Pt(111) on Al-terminated V2AlC(0001) by ML-r2SCAN+rVV10 (remark: this method failed a lab check) -> work of adhesion (at most twice the metal's surface energy) 4.28 J/m²
TiAl(101) on baddeleyite-structured HfO2(111) by ML-r2SCAN+rVV10 (remark: this method failed a lab check) -> work of adhesion (at most twice the metal's surface energy) 1.64 J/m²
Ni(111) on HfGeO4(112) (scheelite structure) by ML-r2SCAN+rVV10 (remark: this method failed a lab check) -> work of adhesion (at most twice the metal's surface energy) 1.91 J/m²
Ba(110) on Si-terminated Mo5Si3(110) by ML-r2SCAN+rVV10 (remark: this method failed a lab check) -> work of adhesion (at most twice the metal's surface energy) 0.78 J/m²
Au(111) on ZrN(110) by ML-r2SCAN+rVV10 (remark: this method failed a lab check) -> work of adhesion (at most twice the metal's surface energy) 2.50 J/m²
Sc(0001) on Pd2Si(10−11) (Fe2P structure) by ML-r2SCAN+rVV10 (remark: this method failed a lab check) -> work of adhesion (at most twice the metal's surface energy) 3.07 J/m²
V(110) on RuO2(110) by ML-r2SCAN+rVV10 (remark: this method failed a lab check) -> work of adhesion (at most twice the metal's surface energy) 5.2 J/m²
Ni(001) on SrF2(111) by ML-r2SCAN+rVV10 (remark: this method failed a lab check) -> work of adhesion (at most twice the metal's surface energy) 0.62 J/m²
Co(0001) on α-cristobalite-structured SiO2(101) by ML-r2SCAN+rVV10 (remark: this method failed a lab check) -> work of adhesion (at most twice the metal's surface energy) 0.366 J/m²
Ga(010) on NiSi(111) by ML-r2SCAN+rVV10 (remark: this method failed a lab check) -> work of adhesion (at most twice the metal's surface energy) 2.28 J/m²
Re(0001) on TaC(001) by ML-r2SCAN+rVV10 (remark: this method failed a lab check) -> work of adhesion (at most twice the metal's surface energy) 3.81 J/m²
V(110) on Mo-terminated Mo2B(001) by ML-r2SCAN+rVV10 (remark: this method failed a lab check) -> work of adhesion (at most twice the metal's surface energy) 5.7 J/m²
Ir(111) on BaO-terminated BaZrO3(001) by ML-r2SCAN+rVV10 (remark: this method failed a lab check) -> work of adhesion (at most twice the metal's surface energy) 0.87 J/m²
Al3Sc(111) on C49-structured TiSi2(010) by ML-r2SCAN+rVV10 (remark: this method failed a lab check) -> work of adhesion (at most twice the metal's surface energy) 2.48 J/m²
CuPd(110) on VN(001) by ML-r2SCAN+rVV10 (remark: this method failed a lab check) -> work of adhesion (at most twice the metal's surface energy) 2.19 J/m²
CuAu(101) on SrVO3(110) by ML-r2SCAN+rVV10 (remark: this method failed a lab check) -> work of adhesion (at most twice the metal's surface energy) 0.90 J/m²